1. amorphous Si69La15Nb9Ta7 oxynitride with 58% N: ML-r2SCAN+rVV10 (remark: a learned potential made the glass) formation energy -1.96 eV atom⁻¹
2. film of Ca3VN3 (010) on MgO (100): ML-r2SCAN+rVV10 with HSE06 band edges valence band step from MgO to Ca3VN3 2.89 eV
3. YCuO2 (11-20) covered by BaF2 (111): ML-r2SCAN+rVV10 (remark: this method failed a lab check) work of separation 0.88 J m-2
4. MgSnSe2 (R3m), Sn on Mg's site, in the growth that favours it most: ML-r2SCAN+rVV10 with HSE06 band edges (remark: further charges may be stable) E_form (EF at midgap) 0.23 eV
5. V3AlSb4 (Pmmm): ML-r2SCAN meta-GGA shear modulus G 56 GPa
6. Dy2SnS (R-3m): ML-r2SCAN+rVV10 (remark: 4f levels left out) predicted VBM–CBM gap 0.00 eV
7. NaLiZnTe2 (P2/m, monoclinic): ML-HSEsol E_f -0.90 eV atom⁻¹
8. As (Cmce), dilute Ru solute: ML-r2SCAN+rVV10 enthalpy of solution from the pure element 0.71 eV
9. Zr4Zn5Al9 (Cmmm, orthorhombic): ML-r2SCAN meta-GGA predicted VBM–CBM gap 0.00 eV
10. Mg (0001)/NaF (110): ML-r2SCAN+rVV10 (remark: this method failed a lab check) work of separation 0.55 J m-2
11. Bi(0001) on RuO2(110) (rutile structure): ML-r2SCAN+rVV10 (remark: this method failed a lab check) work of separation 1.13 J m-2
12. Ag5Br2F3 (C2/m, monoclinic): ML-r2SCAN meta-GGA (remark: without LO-TO splitting) ω_max(Γ) 282 cm^-1
13. NbCrN on GaN(000-1): ML-r2SCAN meta-GGA interfacial energy -0.06 J m-2
14. La2Tb2PdPtO8 (P21/c, monoclinic): ML-r2SCAN+U electron band mass 2.24 m_0
15. LiGa2SbSe2 (I-4m2, tetragonal), (001) slab: ML-r2SCAN+rVV10 ionization potential 3.99 eV
16. ZrMnSb2 (Cm): ML-r2SCAN meta-GGA bulk modulus B0 71 GPa